Properties predicted by machine learning for materials that may not exist:

At the ML-r²SCAN level, MoNi4Ru (C2/m) shows a room-temperature resistivity of 25.2 μΩ·cm.
At the ML-r²SCAN+rVV10 level, amorphous Sb59Ta37Zr4 oxynitride with 20% N (remark: a learned potential made the glass) shows a ΔEf of -2.01 eV per atom.
According to ML-r²SCAN, the (112) Th7Zr3O20 surface (P-1) has a specific surface energy of 0.99 J m⁻².
According to ML-r²SCAN+rVV10, amorphous Co0.71H0.29 (mass density 1.680 g cm⁻³) (remark: a learned potential made the glass) has an elastic modulus (E) of 119 GPa.
At the ML-r²SCAN+rVV10 level, the RuO2(110)–1L-GeS interface shows a work per unit area to rigidly separate the interface of 2.06 J m⁻².
According to ML-r²SCAN, Na3UN3 (Pm-3m) has an effective hole mass of 0.75 m_0.
At the ML-HSE06 level, Sr4Hf3TiO12 (P-1) shows an estimated electronic band gap of 4.38 eV.
According to ML-r²SCAN+rVV10, YAsSe3 (P-1) has a B0 of 23.8 GPa.
At the ML-r²SCAN level, the (010) Zn2AlPN4 surface (Pmn21) shows an E_vac − E_VBM of 5.31 eV.
According to ML-r²SCAN+rVV10, amorphous Zn60Zr40 oxide (remark: a learned potential made the glass) has a mass density ρm of 5.54 g/cm3.
At the ML-r²SCAN+rVV10 level, the (100) surface of MgZn3HgTe5 (I-4m2) (from the bulk band edges) shows an E_vac − E_VBM of 5.38 eV.
At the ML-r²SCAN+rVV10 level, amorphous Ge0.24Te0.25Se0.51 (remark: a learned potential made the glass) shows an elastic modulus (E) of 16.1 GPa.
According to ML-r²SCAN with HSE06 band edges, holmium replacing lead in O3PbTi (No. 87) (under the most favorable growth conditions for the defect) (remark: further charges may be stable) has a formation energy (EF = Eg/2) of 0.49 eV.
At the ML-r²SCAN level, the (010) Mn2Zn2B surface (Cmcm) shows a specific surface energy of 1.21 J m⁻².
According to ML-r²SCAN+rVV10 with HSE06 band edges, Ag(111) deposited on Nb2O5(100) has an n-type SBH of 0.28 eV.
At the ML-r²SCAN level, Ca2CoRu2 (Immm) shows a formation enthalpy of 0.04 eV per atom.
At the ML-r²SCAN+rVV10 level, orthorhombic CuTe(001) on top of trigonal SrZn2P2(0001) (remark: this method failed a lab check) shows a work per unit area to separate the interface into two free surfaces of 0.45 J m⁻².
At the ML-r²SCAN level, O-terminated diamond(111) covered by TiRe shows an interface energy per unit area of -5.66 J m⁻².
According to ML-r²SCAN+rVV10 with HSE06 band edges, monolayer PdSe2 on Cu(110) (remark: this method failed a lab check) has an n-type SBH of 0.87 eV.
At the ML-HSE06 level, the (100) NaLaCoWO6 surface (P21) (from the bulk band edges) shows an E_vac − E_VBM of 6.03 eV.
At the ML-r²SCAN level, Sc8ZnPt2Au8 (P-4m2) shows an estimated electronic band gap of 0.00 eV.
According to ML-r²SCAN+U, the (100) GdVO3 surface (P-1) (from the bulk band edges) has an E_vac − E_VBM of 3.86 eV.
According to ML-HSE06, the (10-10) Y3Bi2IrPb2O13 surface (P-6) (from the bulk band edges) has an E_vac − E_VBM of 5.10 eV.
At the ML-r²SCAN+rVV10 with HSE06 band edges level, I4/mmm VNi3(112) on P21/c LaTaO4(100) (remark: this method failed a lab check) shows an n-type SBH of 0.66 eV.
According to ML-HSE06+SOC, the junction between InGaAs (50% In) and ZnTe grown on GaSb(001) (remark: this method failed a lab check) has an Ev(In0.5Ga0.5As) - Ev(ZnTe) of 0.25 eV.
At the ML-r²SCAN level, crystalline WAuN2 on amorphous Al2O3 with 4.5 O/nm² between them (remark: a learned potential made the glass) shows an unrelaxed Wad of 2.83 J m⁻².
At the ML-r²SCAN+rVV10 level, SrBr2·2H2O (C2/c) shows a B0 of 28.3 GPa.
According to ML-HSEsol, NaGaSn2Te6 (Cc) has a high-frequency dielectric constant ε∞ of 7.81.
At the ML-r²SCAN+rVV10 with HSE06 band edges level, the trigonal CaMg2Sb2(0001)/SiO2(101) [P41212] interface shows an Ev(CaMg2Sb2) - Ev(SiO2) of 4.68 eV.
At the ML-r²SCAN+rVV10 level, GeSiSb2As2 (Pbam) (temperature: 300) shows an isotropic average of the lattice thermal conductivity tensor at room temperature without isotopic disorder (phonon Boltzmann equation, r2SCAN meta-GGA) of 8.4 W m⁻¹ K⁻¹.
At the ML-PBEsol+U level, Sc2Mo2O7 (I41/a) shows a high-frequency dielectric constant ε∞ of 7.31.
According to ML-r²SCAN with HSE06's shift, amorphous Ta65Si20Ti15 oxide (remark: a learned potential made the glass; this method failed a lab check) has an estimated Tauc gap energy ET of 4.55 eV.